Estimates, from a fitted model

Columns: ML-estimated bandgap [electron-volts]; ML-estimated volume per atom [Å³/atom]
SrCdV4O12 = 2.40, 14.12
RbCe₂Ag₃Se₅ = 1.44, 26.6
Sr3PSe3O8 = 4.06, 16.08
Ni₀.₈₅V₁.₉₇Cr₀.₀₃Se₄ = 0.34, 17.86
Si₄H₅RhO₈ = 5.72, 12.76
Cu₁.₆Ag₀.₂Se = 1.09, 17.36
Rb₂NaYbHg₃Cl₁₂ = 3.36, 29.1
Pb0.97Sn0.03Br2 = 3.67, 30.5
Sr₁.₉₂Ca₀.₀₈NiWO₆ = 3.17, 12.23
NaSc0.8V0.2Se2O6 = 3.31, 14.22
ZnAsS = 1.61, 20.8
Cu₀.₀₈B₆Zn₃.₉₂O₁₃ = 5.22, 9.03
BaMo₁.₉₄O₉S₀.₀₆Te = 3.11, 14.14
Er₂Ti₂ZnFe₄S₁₂ = 0.54, 18.66
CaSrMgSi2O7 = 6.98, 13.00
Ni₀.₉₆Rh₀.₀₄PS₃ = 1.54, 18.70
MgSr₂TeO₆ = 4.29, 12.38
Zn₀.₅₅S₀.₂Ga₀.₈P₀.₄₅ = 1.62, 19.77
Na₁.₆Li₀.₄SO₄ = 7.46, 12.28
K₂SeI₆ = 1.32, 39.9
Br₆Pb₃.₅Sn₀.₅Se = 2.46, 30.7
BaAlInSe₄ = 3.03, 29.9
Cd₀.₉₈Al₀.₀₂Cr₂S₃.₉₅ = 1.62, 19.06
HfCl₃.₉Br₀.₁ = 4.88, 27.8